Estimates for ideal, clean interfaces

estimated r2SCAN+rVV10 gives I4/mcm W₅Si₃(101) on a Fd3̄m HfMo₂(111) substrate a work of separation of 5.33 J m⁻². estimated r2SCAN+rVV10 gives Fd3̄m SrPd₂(110) on a Pbca ZnAs(010) substrate (remark: this method failed a lab check: work of separation) a work of separation of 2.05 J m⁻². estimated r2SCAN+rVV10 gives P6/mmm FeSn(0001) on a Fd3̄m NdMg₂(111) substrate a work of separation of 2.65 J m⁻². estimated r2SCAN+rVV10 gives VB(111) covered by W(110) (remark: this method has passed no lab check, and failed one on pairs that react) a work of separation of 5.46 J m⁻².